{"formula": "Ta3N2", "sg": "No. 166", "xc": "ML-r2SCAN", "hydrostatic bulk modulus [GPa]": 315}
{"formula": "Zr6RhSb", "sg": "I4/mmm", "xc": "ML-r2SCAN", "hydrostatic bulk modulus [GPa]": 111}
{"formula": "Rh6ScP4", "sg": "No. 174", "xc": "ML-r2SCAN", "hydrostatic bulk modulus [GPa]": 215}
{"formula": "CHF3", "sg": "Pnma", "xc": "ML-r2SCAN+rVV10", "hydrostatic bulk modulus [GPa]": 9}
{"formula": "Hf4Ta10AlRhN8", "sg": "Pmmm", "xc": "ML-r2SCAN", "hydrostatic bulk modulus [GPa]": 267}
{"formula": "Al2Y2Ca3", "sg": "No. 166", "xc": "ML-r2SCAN", "hydrostatic bulk modulus [GPa]": 33}
{"formula": "Sn5Ga6Zn9Sr6O6", "sg": "No. 123", "xc": "ML-r2SCAN", "hydrostatic bulk modulus [GPa]": 66}
{"formula": "ordered LaMg2.5Zn4.5Ge2", "sg": "No. 12", "xc": "ML-r2SCAN", "hydrostatic bulk modulus [GPa]": 69}
{"formula": "Zn6Ti2Al", "sg": "No. 191", "xc": "ML-r2SCAN", "hydrostatic bulk modulus [GPa]": 109}
{"formula": "Ga2Cd2O5", "sg": "No. 2", "xc": "ML-r2SCAN", "hydrostatic bulk modulus [GPa]": 128}
{"formula": "CaS2", "sg": "No. 1", "xc": "ML-r2SCAN", "hydrostatic bulk modulus [GPa]": 48}
{"formula": "TcTlNb4Yb", "sg": "No. 21", "xc": "ML-r2SCAN", "hydrostatic bulk modulus [GPa]": 127}
{"formula": "Al2AuSc", "sg": "No. 123", "xc": "ML-r2SCAN", "hydrostatic bulk modulus [GPa]": 107}
{"formula": "CrCaF5", "sg": "No. 115", "xc": "ML-r2SCAN+U", "hydrostatic bulk modulus [GPa]": 77}
{"formula": "Mo2NbGe4", "sg": "No. 71", "xc": "ML-r2SCAN", "hydrostatic bulk modulus [GPa]": 177}
{"formula": "PdRh2Zr3", "sg": "No. 123", "xc": "ML-r2SCAN", "hydrostatic bulk modulus [GPa]": 161}
{"formula": "NdZn2Ge2", "sg": "I4/mmm", "xc": "ML-r2SCAN", "hydrostatic bulk modulus [GPa]": 81}
{"formula": "BiNa4F7", "sg": "No. 12", "xc": "ML-r2SCAN+rVV10", "hydrostatic bulk modulus [GPa]": 41}
{"formula": "CuLaAsF", "sg": "No. 129", "xc": "ML-r2SCAN", "hydrostatic bulk modulus [GPa]": 97}
{"formula": "CuZrGe", "sg": "No. 62", "xc": "ML-r2SCAN", "hydrostatic bulk modulus [GPa]": 145}
{"formula": "Rh3SrP", "sg": "No. 107", "xc": "ML-r2SCAN", "hydrostatic bulk modulus [GPa]": 137}
{"formula": "RhAl3Ti", "sg": "No. 166", "xc": "ML-r2SCAN", "hydrostatic bulk modulus [GPa]": 134}
{"formula": "Sc2Nd4Ac3Sb9", "sg": "No. 139", "xc": "ML-r2SCAN+rVV10", "hydrostatic bulk modulus [GPa]": 59}
{"formula": "Sn3GeS4", "sg": "Pm", "xc": "ML-r2SCAN+rVV10", "hydrostatic bulk modulus [GPa]": 30}